Estimated by a model fitted to DFT

Compound	Functional	Remark	Work of interfacial separation [J m⁻²]
LaCu2(0001) on a Pd2Ge(11-21) substrate	surrogate r2SCAN+rVV10	-	2.5
Fm-3m TaN(100) on Pmmn Ag3Sn(001)	surrogate r2SCAN+rVV10	-	1.4
Nb2B3(010) on a Tc(10-10) substrate	surrogate r2SCAN+rVV10	-	4.7
AuSn(10-11) on a RuAl(110) substrate	surrogate r2SCAN+rVV10	-	2.8
Rh(100) on a Zr3Te(100) substrate	surrogate r2SCAN+rVV10	-	4.3
Co2FeAl(110) on a ZnSiAs2(110) substrate	surrogate r2SCAN+rVV10	this method failed a lab check: work of separation	2.4
YIr2(111) on a PrMg(100) substrate	surrogate r2SCAN+rVV10	-	3.3
RuAl(100) on an InGaSb2(001) [zincblende (100)] substrate	surrogate r2SCAN+rVV10	this method failed a lab check: work of separation	3.7